## Ca4Al15 (R-3m)
ML-r2SCAN meta-GGA results
bulk elastic modulus: 63 GPa

## hexagonal MnV5Ge3 (10-10) (P6_3/mcm, #193)
ML-RPBE results
E_ads(H) from RPBE: -0.70 eV

## Li3PaGe2S6 (C2/m)
ML-HSE06 hybrid DFT results
predicted Eg: 2.03 eV

## orthorhombic KYB2Se6 (P2_12_12_1, #19)
ML-r2SCAN+rVV10 results
CBM effective mass: 1.67 m0

## tetragonal GaSb4Pd3Rh4 (P4/nmm, #129)
ML-r2SCAN meta-GGA results
enthalpy of formation: -0.47 eV per atom

## orthorhombic Si2Hg2BiMo8Pd5 (Pmm2, #25)
ML-r2SCAN meta-GGA results
predicted Eg: 0.00 eV

## CuMo3O8 (P21/c), Mo on Cu's site
ML-r2SCAN with HSE06 band edges results
remark: further charges may be stable
(0/+1) level relative to the valence band maximum: 1.15 eV

## tetragonal Sr2V3Sb2O2 (I-42m, #121)
ML-r2SCAN meta-GGA results
bulk elastic modulus: 71 GPa